1. hexagonal Te2CSe (No. 194): ML-r²SCAN average sound speed v_avg 1.64 km/s
2. monoclinic SnP4O12 (No. 15): ML-r²SCAN average sound speed v_avg 3.59 km/s
3. monoclinic Al3Be2LiO7 (No. 15): ML-r²SCAN average sound speed v_avg 6.65 km/s
4. monoclinic Pt2Ir6Sn8Zn3Zr (No. 11): ML-r²SCAN average sound speed v_avg 2.26 km/s
5. NbPtB3 (P63/mcm): ML-r²SCAN average sound speed v_avg 3.62 km/s
6. Sc9VGa7Ag3 (C2): ML-r²SCAN average sound speed v_avg 3.08 km/s
7. tetragonal RuPd2 (No. 139): ML-r²SCAN average sound speed v_avg 3.08 km/s
8. monoclinic Cd4Li15 (No. 3): ML-r²SCAN average sound speed v_avg 2.20 km/s
9. Ta3Ge3PAu15 (I4/mmm): ML-r²SCAN average sound speed v_avg 1.48 km/s
10. orthorhombic Pd5Ba2Si4 (No. 69): ML-r²SCAN average sound speed v_avg 2.36 km/s
11. cubic Sb2Ir2O7 (No. 227): ML-r²SCAN average sound speed v_avg 3.79 km/s
12. Mg5SnGeBi2As4 (Pmmn): ML-r²SCAN+rVV10 average sound speed v_avg 2.54 km/s
13. rhombohedral BiBa4O6 (No. 167): ML-r²SCAN average sound speed v_avg 2.45 km/s
14. orthorhombic Al6Zr3Ge (No. 65): ML-r²SCAN average sound speed v_avg 4.54 km/s
15. Sr3CdV2O9 (C2): ML-r²SCAN average sound speed v_avg 3.13 km/s
16. Hf3Ga5 (Pnma): ML-r²SCAN average sound speed v_avg 2.83 km/s
17. cubic PuYbRa2O6 (No. 225): ML-r²SCAN+U average sound speed v_avg 2.90 km/s
18. hexagonal SrP (No. 187): ML-r²SCAN average sound speed v_avg 3.16 km/s
19. Th2Mn3Si (Cm): ML-r²SCAN average sound speed v_avg 2.50 km/s
20. tetragonal Cu2YGeSe4 (No. 121): ML-r²SCAN average sound speed v_avg 1.60 km/s
21. Y2ScGa6Ni3Pd4 (Pmm2): ML-r²SCAN average sound speed v_avg 2.58 km/s
22. orthorhombic Sr3SiAu (No. 63): ML-r²SCAN average sound speed v_avg 2.04 km/s
23. tetragonal AuAs3Te4 (No. 139): ML-r²SCAN+rVV10 average sound speed v_avg 2.06 km/s
24. C12H8Cl2N2O2Os (Pc): ML-r²SCAN+rVV10 average sound speed v_avg 1.62 km/s